# A fitted model's guesses for real and hypothetical materials (not calculations)

Calculations on Ba₂Zn₃Ga in Cm, no. 8 with ML-r²SCAN yield a volume of 27.0 Å³/atom.